Estimated by a model fitted to DFT

Formula & Theory & Remark & Work of separation [J/m²] \\
\hline
tetragonal barium molybdate (101)/cubic lanthanum aluminate (110) interface & estimated r2SCAN+rVV10 & - & 1.03 \\
orthorhombic nickel monosilicide (011)/fcc palladium(111) interface & estimated r2SCAN+rVV10 & - & 4.16 \\
cubic holmium monotelluride (100)/pyrite-type platinum diarsenide (100) interface & estimated r2SCAN+rVV10 & this method failed a lab check: work of separation & 1.57 \\
Fd-3m YPt2(111) on I4/mmm NbPd3(112) & estimated r2SCAN+rVV10 & - & 3.81 \\